Estimated by a model fitted to DFT

| formula | theory | remark | work of separation [J m-2] |
|---|---|---|---|
| Pt(001) on W2C(111) (ζ-Fe2N structure) | ML-predicted r2SCAN+rVV10 | this method has passed no lab check, and failed one on pairs that react | 4.53 |
| orthorhombic CaH2 (011)/tetragonal PtS (110) | ML-predicted r2SCAN+rVV10 | - | 2.39 |